These calculated values have been blurred a little, so none is exact

rutile tin(IV) oxide, niobium–antimony defect pair (Nb_{Sn}–Sb_{Sn}) by approximate HSE06 → Eb for EF at midgap (positive means attraction) -0.66 eV
monoclinic gallia, beryllium–zirconium defect pair (Be_{Ga}–Zr_{Ga}) by approximate HSE06 → Eb for neutral pair from neutral constituents (positive means attraction) 3.64 eV
α-quartz SiO2 in P3221, B on Si's site next to P on Si's site by approximate HSE06 → Eb for EF at midgap (positive means attraction) 1.18 eV
3C-SiC in F-43m, O on C's site next to O on C's site by approximate HSE06 → Eb for O_{C}^+1 + O_{C}^+1 -> (O_{C}–O_{C})^+2 (positive means attraction) 0.89 eV
wurtzite aluminium nitride, carbon–hydrogen defect pair (C_{N}–H_{i}) by approximate HSE06 → Eb for C_{N}^-1 + H_{i}^+1 -> (C_{N}–H_{i})^0 (positive means attraction) 2.45 eV
θ-aluminium oxide, fluorine–gallium defect pair (F_{O}–Ga_{Al}) by approximate HSE06 → Eb for neutral pair from neutral constituents (positive means attraction) 1.31 eV
monoclinic hafnium dioxide, aluminum–calcium defect pair (Al_{Hf}–Ca_{Hf}) by approximate HSE06 → Eb for EF at midgap (positive means attraction) 0.01 eV
bixbyite indium sesquioxide in #206, aluminum–silicon defect pair (Al_{In}–Si_{In}) by approximate HSE06 → Eb for Al_{In}^+1 + Si_{In}^+1 -> (Al_{In}–Si_{In})^+2 (positive means attraction) 0.55 eV
wurtzite ZnO in P63mc, Al on Zn's site next to Mg on Zn's site by approximate HSE06 → Eb for EF at the CBM (positive means attraction) -0.06 eV
diamond cubic elemental silicon in #227, germanium–carbon defect pair (Ge_{Si}–C_{i}) by approximate HSE06 → Eb for Ge_{Si}^0 + C_{i}^+1 -> (Ge_{Si}–C_{i})^+1 (positive means attraction) -0.3 eV
wurtzite GaN in P63mc, Be on Ga's site next to Zn on Ga's site by approximate HSE06 (remark: the host may rearrange around Be_Ga–Zn_Ga(+1)) → Eb for Be_{Ga}^0 + Zn_{Ga}^0 + h⁺ -> (Be_{Ga}–Zn_{Ga})^+1 (positive means attraction) 0.61 eV
zinc-blende Si0.5Ge0.5, carbon–hydrogen defect pair (C_{Si}–H_{i}), an ordered alloy by approximate HSE06 (remark: C_Si–H_i(-1) can rearrange into a lower defect; C_Si–H_i can rearrange into a lower defect; C_Si(0) can rearrange into a lower defect) → Eb for C_{Si}^0 + H_{i}^-1 -> (C_{Si}–H_{i})^-1 (positive means attraction) 0.85 eV
zinc-blende cadmium(II) telluride, chlorine–chlorine defect pair (Cl_{Te}–Cl_{Te}) by approximate HSE06 → Eb for Cl_{Te}^+1 + Cl_{Te}^+1 -> (Cl_{Te}–Cl_{Te})^+2 (positive means attraction) 0.17 eV
h-boron nitride in #194, silicon–hydrogen defect pair (Si_{B}–H_{i}) by approximate HSE06 → Eb for neutral pair from neutral constituents (positive means attraction) 3.4 eV
hexagonal lanthanum(III) oxide in #164, fluorine–vacancy defect pair (F_{O}–V_{La}) by approximate HSE06 (remark: F_O–v_La can rearrange into a lower defect) → Eb for F_{O}^+1 + V_{La}^-3 -> (F_{O}–V_{La})^-2 (positive means attraction) 0.92 eV
monoclinic ZrO2 in P21/c, Si on Zr's site next to interstitial F by approximate HSE06 (remark: Si_Zr–F_i can rearrange into a lower defect; the host may rearrange around Si_Zr–F_i(+2); F_i(+1) can rearrange into a lower defect; F_i can rearrange into a lower defect) → Eb for Si_{Zr}^+1 + F_{i}^+1 -> (Si_{Zr}–F_{i})^+2 (positive means attraction) 0.28 eV
zinc-blende ZnS, vacancy–vacancy defect pair (V_{Zn}–V_{Zn}) by approximate HSE06 (remark: v_Zn–v_Zn can rearrange into a lower defect) → Eb for V_{Zn}^-2 + V_{Zn}^-1 -> (V_{Zn}–V_{Zn})^-3 (positive means attraction) -0.36 eV
cubic gallium monoarsenide, sulfur–zinc defect pair (S_{As}–Zn_{Ga}) by approximate HSE06 → Eb for neutral pair from neutral constituents (positive means attraction) 1.56 eV
alpha-quartz germanium oxide, hafnium–hydrogen defect pair (Hf_{Ge}–H_{i}) by approximate HSE06 → Eb for neutral pair from neutral constituents (positive means attraction) -0.15 eV
bromellite (beryllium monoxide), boron–hydrogen defect pair (B_{Be}–H_{i}) by approximate HSE06 → Eb for neutral pair from neutral constituents (positive means attraction) 4.53 eV
InGaZnO4 (indium gallium zinc oxide) in #10, nitrogen–tin defect pair (N_{O}–Sn_{In}), an ordered alloy by approximate HSE06 → Eb for N_{O}^-1 + Sn_{In}^+1 -> (N_{O}–Sn_{In})^0 (positive means attraction) 0.23 eV
alpha-tin(II) oxide, vacancy–vacancy defect pair (V_{O}–V_{O}) by approximate HSE06 → Eb for V_{O}^0 + V_{O}^+2 -> (V_{O}–V_{O})^+2 (positive means attraction) 0.65 eV
cubic yttrium(III) oxide, fluorine–vacancy defect pair (F_{O}–V_{O}) by approximate HSE06 (remark: F_O–v_O(-1) has rearranged away from the named sites) → Eb for F_{O}^-1 + V_{O}^0 -> (F_{O}–V_{O})^-1 (positive means attraction) -0.04 eV
sphalerite zinc telluride, phosphorus–hydrogen defect pair (P_{Te}–H_{i}) by approximate HSE06 → Eb for neutral pair from neutral constituents (positive means attraction) 2.62 eV